Estimates, from a fitted model

Columns: ML-estimated enthalpy of formation [eV/atom]; ML-estimated thermal conductivity k [W/(cm K)]; ML-estimated modulus of compression [gigapascals]; ML-estimated Debye temperature [K]; ML-estimated coefficient of linear thermal expansion [10⁻⁶/K]
VFe3: -0.04 0.272 168 470 11.7
hexagonal CeZnRh<sub>2</sub> (#194): -0.70 0.165 125 230 11.0
ordered Li<sub>3</sub>SbWSe<sub>1.5</sub>S<sub>3.5</sub>: -0.9 0.0139 25.7 210 18.0
CsHf: 0.18 0.0461 11.7 90 29.4
orthorhombic Co<sub>3</sub>Ta<sub>5</sub> (#65): -0.18 0.152 230 300 8.2
KSmInBF<sub>10</sub>: -3.4 0.0113 37.4 270 19.3
Rb2ZrCl6O18: -0.67 0.0127 16.2 230 41.4
Ag2Te4O9: -1.0 0.0106 37.4 220 16.3